Estimates from a network trained on simulations for real and hypothetical materials

Ba3 Hf1 Ir2 O8 in P21/c was studied in ML-r²SCAN, quasi-harmonic to first order, where its direction-averaged linear expansion coefficient αL(300 K) computed with the r2SCAN functional equals 8 ppm/°C.

Al6 Ca1 O22 Pb2 Si5 in Pcca was studied in ML-r2SCAN, where its average linear thermal expansion coefficient at 300 K equals 3 ppm/°C.

Within ML-r²SCAN, quasi-harmonic to first order, As2 Ni1 Ti1 in Pnma is found to have a direction-averaged linear expansion coefficient αL(300 K) computed with the r2SCAN functional of 12 ppm/°C.

C5 Hf1 Ta2 Yb2 in R-3m was studied in ML-r2SCAN, where its average linear thermal expansion coefficient at 300 K equals 7 ppm/°C.

Mo1 N4 Sc2 in P4/nmm was studied in ML-r2SCAN, where its average linear thermal expansion coefficient at 300 K equals 7 ppm/°C.

Mn1 N2 Sc1 in P-3m1 was studied in ML-r²SCAN, quasi-harmonic to first order, where its direction-averaged linear expansion coefficient αL(300 K) computed with the r2SCAN functional equals 9 ppm/°C.

Nb3V3Sn2 in R32 was studied in ML-r²SCAN, quasi-harmonic to first order, where its direction-averaged linear expansion coefficient αL(300 K) computed with the r2SCAN functional equals 8 ppm/°C.

SnGeSe2 in Pm was studied in ML-r²SCAN+rVV10, quasi-harmonic to first order, where its direction-averaged linear expansion coefficient αL(300 K) computed with the r2SCAN functional equals 12 ppm/°C.